Machine-learning estimates for real and hypothetical materials (not calculations).

| Formula | Space group | Theory | Remark | Result |
|---|---|---|---|---|
| triclinic Tl₃GeTe₃ | P1̄, no. 2 | ML-r2SCAN+rVV10 | - | hole effective mass mp* 0.62 m₀ |
| a-Ag₀.₁₁As₀.₀₆Se₀.₈₃ | - | ML-r2SCAN+rVV10 | a learned potential made the glass | Young's modulus of elasticity 18.3 GPa |